MgMn3RhO4F10 [Pmna] was studied in ML-r2SCAN+U+rVV10, where its formation energy per atom equals -2.39 eV per atom.
Nb$_{5}$Pt$_{4}$Pd [R-3] was studied in ML-DFT-r2SCAN, where its formation energy per atom equals -0.58 eV per atom.
ScNiGa$_{4}$ [Cmcm] was studied in ML-DFT-r2SCAN, where its formation energy per atom equals -0.48 eV per atom.
C$_{10}$H$_{14}$Ge$_{2}$O$_{2}$Po [P-1] was studied in ML-r2SCAN+rVV10, where its formation energy per atom equals -0.16 eV per atom.
Co$_{2}$Pd$_{3}$O$_{9}$ [P-1] was studied in ML-DFT-r2SCAN, where its formation energy per atom equals -0.70 eV per atom.
Ba$_{2}$Cu$_{2}$ZrS$_{5}$ [C2/m] was studied in ML-DFT-r2SCAN, where its formation energy per atom equals -1.68 eV per atom.
Within ML-DFT-r2SCAN, MgCo$_{2}$Pd [P4/mmm] is found to have a formation energy per atom of -0.07 eV per atom.
Within ML-DFT-HSE06, LiPr$_{2}$NbO$_{6}$ [P2$_{1}$/c] is found to have a formation energy per atom of -3.11 eV per atom.
Within ML-DFT-r2SCAN, Cd7AsP2 [Cc] is found to have a formation energy per atom of -0.07 eV per atom.
LaTi$_{3}$S$_{6}$ [I4$_{1}$/amd] was studied in ML-DFT-r2SCAN, where its formation energy per atom equals -1.81 eV per atom.
Within ML-r2SCAN+rVV10, MgIn2SnN4 [Pc] is found to have a formation energy per atom of -0.34 eV per atom.
Cr$_{4}$Te$_{3}$Pd$_{2}$S$_{3}$ [P-4m2] was studied in ML-DFT-r2SCAN, where its formation energy per atom equals -0.55 eV per atom.
Within ML-r2SCAN+rVV10, HgB$_{12}$N$_{6}$H$_{8}$Cl$_{2}$ [P-1] is found to have a formation energy per atom of -0.65 eV per atom.
Within ML-DFT-r2SCAN, Ba$_{4}$Zn$_{5}$Al [I4mm] is found to have a formation energy per atom of -0.18 eV per atom.
Within ML-r2SCAN+rVV10, Bi$_{4}$GeAs$_{2}$Se$_{4}$ [I-4m2] is found to have a formation energy per atom of -0.22 eV per atom.
Within ML-DFT-r2SCAN, CaMnFeP2O9 [Pnma] is found to have a formation energy per atom of -2.51 eV per atom.